A fitted model's guesses (not simulated directly):

When β-Al0.25In0.5Ga1.25O3/β-Ga2O3 on β-Ga2O3(−201) is calculated with an ML model of a dielectric-dependent hybrid + SOC (remark: this method failed a lab check), the hole barrier from β-Al₀.₂₅In₀.₅Ga₁.₂₅O₃ into β-Ga₂O₃ is 0.37 eV.
We ran ML-r2SCAN+rVV10 on a-SiO₂–PbO (51 mol% SiO₂, 49 mol% PbO) (remark: a learned potential made the glass) and found that its mass density (ρ) is 5.66 g cm⁻³.
When Na₄As₂Se₅ (Cm) is calculated with ML-r2SCAN+rVV10, the effective mass of electrons is 0.49 m_e.
We ran ML-r2SCAN on ZrCo₃Ir₂₀W₁₆ (I4/m) and found that its Drude plasma frequency is 3.05 eV.
When an amorphous SiO₂/HfO₂ gate stack with 50% Ac–50% Sn oxide dipole layer is calculated with ML-r2SCAN (remark: a learned potential made the glass; this method failed a lab check; the HfO2 is largely crystalline), the shift in threshold voltage is -0.401 V.
When a FeCo (110) [Pm-3m]/K₂Se (111) [Fm-3m] Schottky contact is calculated with ML-r2SCAN+rVV10 with HSE06 band edges (remark: this method failed a lab check), the electron injection barrier is 1.35 eV.
We ran ML-r2SCAN on KRbNpF₅ (P-1) and found that its effective mass of electrons is 1.76 m_e.
When a neutral O vacancy in CaBe(CO3)2 (Pc) (O-rich) is calculated with ML-HSE06, the E_f is 4.39 eV.
When a (111) slab of IrCdIn (Pmmm) is calculated with ML-r2SCAN, the surface energy per unit area is 1.13 J/m^2.
When a-Al₂O₃–TiO₂–SiO₂ (30.7 mol% Al₂O₃, 47.1 mol% TiO₂, 22.2 mol% SiO₂) is calculated with ML-r2SCAN (remark: a learned potential made the glass), the estimated electronic band gap taking tail states into account is 3.05 eV.
We ran ML-r2SCAN on Rb₂EuP₄O₁₂ (C2) and found that its estimated band gap is 0.75 eV.
When In (101) [I4/mmm] grown on MoS₂ (0001) [P6₃/mmc] is calculated with ML-r2SCAN+rVV10 (remark: this method failed a lab check), the interfacial work of separation is 0.44 J/m^2.
We ran ML-r2SCAN+rVV10 on CsRbSc₂O₄ (P-6m2) and found that its shear elastic modulus is 59 GPa.
We ran ML-r2SCAN on a (110) slab of BaLaInO₄ (Pmc2₁) and found that its surface energy per unit area is 0.95 J/m^2.
When a-SiO₂–Ta₂O₅ (93.6 mol% SiO₂, 6.4 mol% Ta₂O₅) is calculated with ML-r2SCAN (remark: a learned potential made the glass), the estimated electronic band gap taking tail states into account is 4.57 eV.
When a (001) slab of Tl₂MoO₆ (I4₁/acd) is calculated with ML-r2SCAN, the ionization potential (IP) is 7.49 eV.
We ran ML-r2SCAN on Ta₂Nb₃Cu₃Ru₂ (Cmcm) and found that its formation enthalpy is -0.16 eV atom⁻¹.
We ran ML-HSE06 on LaCrWO₆ (P-31c) and found that its optical permittivity ε_opt is 4.41.
When Li2CaP2 (I4/mmm) is calculated with ML-r2SCAN, the formation enthalpy is -0.93 eV atom⁻¹.
When Ca₃MnGa₃Fe₃Ni₈ (Fm-3m) is calculated with ML-r2SCAN+rVV10, the estimated band gap is 0.00 eV.
When a-SiO₂–La₂O₃ (78.8 mol% SiO₂, 21.2 mol% La₂O₃) is calculated with ML-r2SCAN+rVV10 (remark: a learned potential made the glass), the mass density (ρ) is 3.97 g cm⁻³.
When the interchange of one In atom and one Ca atom in Ca₂InN (Cmcm) (charge: 0) is calculated with ML-r2SCAN, the formation energy of a pair of neighbouring anti-site defects is 2.03 eV.
We ran ML-r2SCAN+rVV10 on a (10-1) slab of CuAuTe₄ (P2/c) and found that its surface energy per unit area is 0.42 J/m^2.
We ran ML-DD-RSH-CAM on nitrogen at the sulfur position (NS) in Mn₃ZrS₅ (C2/m) (remark: further charges may be stable) and found that its charge-state transition level (-1/0) referenced to the VBM is 0.16 eV.